Surrogate-model predictions

## fcc Rh (111) deposited on fcc Pt (110)
ML-r2SCAN+rVV10 results
work of separation per unit area: 4.15 J/m²

## orthorhombic antiperovskite Ba$_{3}$GeO (010) deposited on antiperovskite K$_{3}$OI (100)
ML-r2SCAN+rVV10 results
work of separation per unit area: 0.9 J/m²

## Fd-3m TiW(110) [bcc (110)] on Fm-3m SnTe(110)
ML-r2SCAN+rVV10 results
remark: this method failed a lab check: work of separation
work of separation per unit area: 2.3 J/m²

## defect chalcopyrite ZnAl$_{2}$Se$_{4}$ (100) deposited on rhombohedral CaCN$_{2}$ (01-12)
ML-r2SCAN+rVV10 results
work of separation per unit area: 0.23 J/m²

## film of CuAu (101) on LaInO$_{3}$ (010)
ML-r2SCAN+rVV10 results
remark: this method failed a lab check: a work of adhesion's change between two substrates
interface separation energy: 1.67 J/m²

## CsCl-type TbZn (110) deposited on δ-Ni$_{2}$Si (001)
ML-r2SCAN+rVV10 results
work of separation per unit area: 3.65 J/m²

## antiperovskite Ti$_{3}$InN (100) deposited on orthorhombic Ba$_{3}$P$_{4}$ (100)
ML-r2SCAN+rVV10 results
remark: this method failed a lab check: work of separation
work of separation per unit area: 2.55 J/m²

## β-Mo$_{2}$N (100) deposited on hexagonal Tm (10-10)
ML-r2SCAN+rVV10 results
work of separation per unit area: 3.41 J/m²

## tetragonal AlInAs$_{2}$ (100) [zincblende (110)] deposited on cation-ordered rock-salt Li$_{3}$NbO$_{4}$ (110)
ML-r2SCAN+rVV10 results
work of separation per unit area: 0.86 J/m²

## orthorhombic CaAg (010) deposited on tetragonal CoPt (101)
ML-r2SCAN+rVV10 results
work of separation per unit area: 2.67 J/m²

## cubic TmAu (100) deposited on monoclinic HfSe$_{3}$ (001)
ML-r2SCAN+rVV10 results
remark: this method failed a lab check: work of separation
work of separation per unit area: 2.48 J/m²

## film of Ir (111) on Al-terminated Ti$_{2}$AlC (0001)
ML-r2SCAN+rVV10 results
remark: this method has passed no lab check, and failed one on pairs that react
interface separation energy: 4.92 J/m²